Learned estimates of DFT results (not calculations):

When La$_{4}$Be$_{6}$MgS$_{10}$ in P-1 is calculated with ML-r²SCAN, the shear wave velocity is 3.45 km/s. When a (010) slab of CaMg$_{3}$Al$_{2}$Cr$_{6}$O$_{16}$ in P-1 is calculated with ML-r²SCAN, the mean of the two principal surface stresses (tension positive) is 0.32 N/m. We ran ML-r2SCAN+rVV10 on Al$_{4}$Se$_{3}$S in P2$_{1}$/m and found that its cohesive energy E$_{c}$ is 4.13 eV/atom. When Cr(110) on MgCO3(10−14) (calcite structure) is calculated with ML-r2SCAN+rVV10 (remark: this method failed a lab check), the work of adhesion W$_{ad}$ (at most 2γ_metal) is 0.80 J/m². We ran ML-HSE on CdSO4 in Pmn21 and found that its sub-bandgap reflectance is 0.0625. When LiIn(CN2)2 in Pbcn is calculated with ML-r²SCAN, the upper limit of the phonon spectrum is 2303 cm^-1. When orthorhombic HoCu4Al in Cmmm is calculated with ML-r²SCAN, the longitudinal sound velocity is 4.88 km/s. We ran ML-r2SCAN+rVV10 shifted to the HSE06 gap on Ga2SnTe2H6Cl2F4 in P-1 and found that its zero-frequency electronic birefringence Δn(0) is 0.237. When PtAs2O6 in C2 is calculated with ML-HSE, the birefringence magnitude is 0.157. When InSi$_{2}$Bi in R3m is calculated with ML-r2SCAN+rVV10, the reflectivity at 650 nm is 52.3 %. We ran ML-r²SCAN on Pu$_{3}$V$_{7}$ in Cmmm and found that its resistivity–mean free path product along the worst axis is 28.9 ×10⁻¹⁶ Ω m². When MnGaAsPPdRh in R-3m is calculated with ML-r²SCAN, the solar absorptivity of the opaque material is 42.0 %.